Estimates, from a fitted model

# ML-estimated band gap energy [eV]; ML-estimated volume per atom V₀ [Å^3]; ML-estimated thermal conductivity κ [W m⁻¹ K⁻¹]
Cs2SnI0.65Cl5.35, 3.3, 33, 0.57
sodium magnesium iron oxide Na2MgFeO4, 1.6, 11.1, 4.5
KYMo1.7W0.3O8, 3.7, 14.3, 2.8
LaAlSe2O, 2.6, 21, 1.8
holmium palladium nickel antimonide HoPd0.23Ni0.69Sb, 0.13, 21, 2.3
In0.9Al0.1As0.1P0.9, 1.5, 25, 9
Na3PS3Mo0.8V0.2, 1.5, 22, 1.3
RbCd(GaO2)3, 3.7, 14.2, 3.4
Cs3SnHF8, 7.4, 19.5, 0.77
Cr8Sb2Se15, 0.75, 21, 1.9
Ba4Hf3Se10, 1.1, 29, 0.70
potassium zinc bismuth oxide K3ZnBi5O10, 2.9, 18.0, 1.0
Ag2PtSiS4, 1.9, 20, 0.69
GaBr3O9, 4.8, 14.8, 1.9
rubidium copper terbium sulfide RbCuTb2S4, 2.0, 24, 1.4
FeNiBO4, 2.3, 9.4, 7.0